# Properties predicted by machine learning for materials that may not exist

Within ML-r²SCAN, ZnZrV2O8 (P2) is found to have a frequency of the strongest IR mode of 602 cm^-1.
SrV5O12 (C2) was studied in ML-r2SCAN+U, where its tensile modulus equals 86 GPa.